At the ML-r²SCAN+rVV10 shifted to the HSE06 gap level, S<sub>8</sub>H<sub>12</sub>FN<sub>7</sub>O<sub>3</sub> (space group P-1) shows an optical anisotropy Δn (589 nm) of 0.3. According to ML-r²SCAN shifted to the HSE06 gap, Na25Bi3O18 (space group P-3) has an optical anisotropy Δn (589 nm) of 0.03. At the ML-r²SCAN+rVV10 shifted to the HSE06 gap level, C<sub>9</sub>H<sub>8</sub>O<sub>4</sub>S (space group P-1) shows an optical anisotropy Δn (589 nm) of 0.6. According to ML-r²SCAN+rVV10 shifted to the HSE06 gap, C<sub>10</sub>H<sub>9</sub>IN<sub>2</sub>Zr (space group P-1) has an optical anisotropy Δn (589 nm) of 0.4. According to ML-r²SCAN shifted to the HSE06 gap, K3InF6 (space group C2/m) has an optical anisotropy Δn (589 nm) of 0.004. At the ML-r²SCAN shifted to the HSE06 gap level, Ba<sub>4</sub>InSbO<sub>8</sub> (space group Cmmm) shows an optical anisotropy Δn (589 nm) of 0.03. At the ML-r²SCAN shifted to the HSE06 gap level, NaAgSiF<sub>6</sub> (space group P2<sub>1</sub>2<sub>1</sub>2<sub>1</sub>) shows an optical anisotropy Δn (589 nm) of 0.004. At the ML-r²SCAN+U shifted to the HSE06 gap level, NaNi<sub>3</sub>(SeO<sub>4</sub>)<sub>2</sub>(OH)<sub>6</sub> (space group Pm) shows an optical anisotropy Δn (589 nm) of 0.09.